Fm-3m NaI(100) on I4/mmm CaO2(001), fit 2 by ML-r2SCAN+rVV10 with HSE06 band edges -> valence band step from CaO2 to NaI 0.54 eV
Fdd2 PtF4(100) on R-3m SrUO4(01-12) by ML-r2SCAN+rVV10 with HSE06 band edges -> valence band step from SrUO4 to PtF4 -0.74 eV
PbZrO3(001) (Pbam)/Cu3TaTe4(110) (P-43m) interface by ML-r2SCAN+rVV10 with HSE06 band edges -> valence band step from Cu3TaTe4 to PbZrO3 -1.53 eV
Cmcm Gd3NbO7(100) on Pnnm RuSb2(010) by ML-r2SCAN+rVV10 with HSE06 band edges (remark: 4f levels left out) -> valence band step from RuSb2 to Gd3NbO7 -2.87 eV
TlCl(100) (Pm-3m)/YSF(10-10) (P6_3/mmc) interface by ML-r2SCAN+rVV10 with HSE06 band edges -> valence band step from YSF to TlCl 1.61 eV
LaAlO3(110) (Pm-3m)/ZnSe(110) (F-43m) interface by ML-r2SCAN+rVV10 with HSE06 band edges -> valence band step from ZnSe to LaAlO3 -2.44 eV
Ge3N4(10-10) (P31c)/InGaAs2(100) (P-4m2) [zincblende (110)] interface by ML-r2SCAN+rVV10 with HSE06 band edges -> valence band step from InGaAs2 to Ge3N4 -1.34 eV
GaP(110) (F-43m)/SiC(100) (F-43m) interface by ML-r2SCAN+rVV10 with HSE06 band edges -> valence band step from SiC to GaP 0.86 eV
F-43m SiGe(110) on R-3m MgAl2Se4(0001) by ML-r2SCAN+rVV10 with HSE06 band edges -> valence band step from MgAl2Se4 to SiGe 0.46 eV
P63/mmc LiNbO2(0001) on C2/m Ga2O3(100) by ML-r2SCAN+rVV10 with HSE06 band edges -> valence band step from Ga2O3 to LiNbO2 4.10 eV
P2/c GdTaO4(001) on Pa-3 MgSe2(100) by ML-r2SCAN+rVV10 with HSE06 band edges (remark: 4f levels left out) -> valence band step from MgSe2 to GdTaO4 -3.05 eV
PtF4(010) (Fdd2)/MoSe2(0001) (P6_3/mmc) interface, coincidence cell 2 by ML-r2SCAN+rVV10 with HSE06 band edges -> valence band step from MoSe2 to PtF4 -2.05 eV
Bi2Se3O10(100) (C2/c)/SrTiO3(100) (Pm-3m) interface, coincidence cell 2 by ML-r2SCAN+rVV10 with HSE06 band edges -> valence band step from SrTiO3 to Bi2Se3O10 -0.80 eV
CaI2(0001) (P-3m1)/Lu2O3(100) (Ia-3) interface by ML-r2SCAN+rVV10 with HSE06 band edges -> valence band step from Lu2O3 to CaI2 -0.18 eV
I4/mmm Ca4Sb2O(001) on Fm-3m SrS(100) by ML-r2SCAN+rVV10 with HSE06 band edges -> valence band step from SrS to Ca4Sb2O 2.18 eV
Bi2OS2(001) (P4/nmm)/RbF(100) (Fm-3m) interface by ML-r2SCAN+rVV10 with HSE06 band edges -> valence band step from RbF to Bi2OS2 2.86 eV